Machine-learning estimates, not calculations

- I41md TaP(103) on Pnma TiSi(110): ML-r2SCAN+rVV10 W_sep 2.55 J/m^2
- CsCl-type LiTl(110)/bcc Li(100): ML-r2SCAN+rVV10 W_sep 1.03 J/m^2
- bcc W(110)/cubic DyH2(111): ML-r2SCAN+rVV10 W_sep 2.85 J/m^2
- P4/nmm LaCuOSe(102) on F-43m GaAs(100): ML-r2SCAN+rVV10 W_sep 0.92 J/m^2
- tetragonal Zr3Te(100)/fcc Pt(110): ML-r2SCAN+rVV10 W_sep 5.4 J/m^2
- orthorhombic Pd2B(110)/orthorhombic FeSe2(010): ML-r2SCAN+rVV10 (remark: this method failed a lab check: work of separation) W_sep 1.35 J/m^2
- P63/mmc CuS(0001) on Cmcm Hf3AlN(001): ML-r2SCAN+rVV10 W_sep 2.95 J/m^2
- tetragonal KAgO(110)/rhombohedral Sr2NBr(0001): ML-r2SCAN+rVV10 W_sep 0.28 J/m^2
- cubic YZn(110)/hexagonal CaIn2P2(0001): ML-r2SCAN+rVV10 (remark: this method failed a lab check: work of separation) W_sep 2.38 J/m^2
- hexagonal NbN(10-10)/tetragonal Ni2B(101): ML-r2SCAN+rVV10 W_sep 2.49 J/m^2
- orthorhombic Bi2TeO6(010)/orthorhombic InPO4(011): ML-r2SCAN+rVV10 W_sep 1.22 J/m^2
- Pm-3m YAg(100) on Fd-3m Ca2Nb2O7(110): ML-r2SCAN+rVV10 (remark: this method failed a lab check: work of separation) W_sep 1.64 J/m^2
- tetragonal Co2B(211)/tetragonal ZrO2(100): ML-r2SCAN+rVV10 (remark: this method failed a lab check: work of separation) W_sep 1.5 J/m^2
- cubic CsPbF3(100)/fergusonite GdNbO4(110): ML-r2SCAN+rVV10 W_sep 1 J/m^2
- Cu3Au-type PaIr3(110)/tetragonal PbTiO3(100): ML-r2SCAN+rVV10 (remark: this method failed a lab check: work of separation) W_sep 2.24 J/m^2
- P63/mmc Ti(0001) on Fd-3m HfW2(111): ML-r2SCAN+rVV10 W_sep 5.75 J/m^2